Machine-learning estimates, not calculations

{"compound": "Sr(111)/Li-ended LiAlO2(101) interface", "method": "estimated r2SCAN+rVV10", "remark": "this method failed a lab check: a work of adhesion's change between two substrates", "work of separation [J/m²]": 0.57}
{"compound": "ZnO(0001)B/CeO2(111) junction", "method": "estimated r2SCAN+rVV10", "work of separation [J/m²]": 1.68}
{"compound": "Cs(111)/LaNi2(111) junction", "method": "estimated r2SCAN+rVV10", "work of separation [J/m²]": 0.59}
{"compound": "TaMoN(001)/Fe3Al(100) junction", "method": "estimated r2SCAN+rVV10", "work of separation [J/m²]": 2.61}
{"compound": "WB2(10-12)/Be(0001) junction", "method": "estimated r2SCAN+rVV10", "work of separation [J/m²]": 3.06}
{"compound": "Ti2O(01-11)/ZnIn2Se4(001) junction", "method": "estimated r2SCAN+rVV10", "remark": "this method failed a lab check: work of separation", "work of separation [J/m²]": 2.19}
{"compound": "P21/m Zn3Mo2O9(001) on C2/m As2Te3(001)", "method": "estimated r2SCAN+rVV10", "work of separation [J/m²]": 0.31}
{"compound": "HfS2(0001)/PtS2(0001) junction", "method": "estimated r2SCAN+rVV10", "work of separation [J/m²]": 0.34}
{"compound": "Pt(001)/MoB(110) interface", "method": "estimated r2SCAN+rVV10", "remark": "this method has passed no lab check, and failed one on pairs that react", "work of separation [J/m²]": 4.54}
{"compound": "R-3 Mo3Te4(01-12) on Pm-3m YZn(110)", "method": "estimated r2SCAN+rVV10", "work of separation [J/m²]": 1.61}
{"compound": "K(110)/ReB2(11−20) interface", "method": "estimated r2SCAN+rVV10", "remark": "this method has passed no lab check, and failed one on pairs that react", "work of separation [J/m²]": 1.44}
{"compound": "MgAl2C2(0001)/RbDyO2(0001) junction", "method": "estimated r2SCAN+rVV10", "work of separation [J/m²]": 0.22}
{"compound": "TaSi2(0001)/GaSe(0001) [P63/mmc] junction", "method": "estimated r2SCAN+rVV10", "remark": "this method failed a lab check: work of separation", "work of separation [J/m²]": 0.55}
{"compound": "K2PtCl4(111)/ZnSiAs2(110) junction", "method": "estimated r2SCAN+rVV10", "work of separation [J/m²]": 0.31}
{"compound": "AlAs(110)/Sm2O2Se(01-11) junction", "method": "estimated r2SCAN+rVV10", "work of separation [J/m²]": 0.9}
{"compound": "Ir(111)/Ar(100) junction", "method": "estimated r2SCAN+rVV10", "remark": "this method failed a lab check: work of separation", "work of separation [J/m²]": 0.25}
{"compound": "Bi(0001) on VSi2(0001) (C40 structure)", "method": "estimated r2SCAN+rVV10", "remark": "this method has passed no lab check, and failed one on pairs that react", "work of separation [J/m²]": 0.99}
{"compound": "VTc(100)/ZrSiO4(110) junction", "method": "estimated r2SCAN+rVV10", "remark": "this method failed a lab check: work of separation", "work of separation [J/m²]": 2.15}
{"compound": "LuIr2(110)/InNbO4(010) junction", "method": "estimated r2SCAN+rVV10", "remark": "this method failed a lab check: work of separation", "work of separation [J/m²]": 2.08}
{"compound": "AlF3(0001)/TeO3(0001) junction", "method": "estimated r2SCAN+rVV10", "work of separation [J/m²]": 1.91}
{"compound": "ZrTe(11-20)/YNbO4(010) junction", "method": "estimated r2SCAN+rVV10", "remark": "this method failed a lab check: work of separation", "work of separation [J/m²]": 0.75}
{"compound": "Pt2Ge3(201)/Nb5Se4(100) junction", "method": "estimated r2SCAN+rVV10", "work of separation [J/m²]": 1.46}
{"compound": "Te(10-10)/Rb2S3(100) junction", "method": "estimated r2SCAN+rVV10", "work of separation [J/m²]": 0.31}
{"compound": "SrZn2As2(10-11)/NdOCl(001) junction", "method": "estimated r2SCAN+rVV10", "work of separation [J/m²]": 0.36}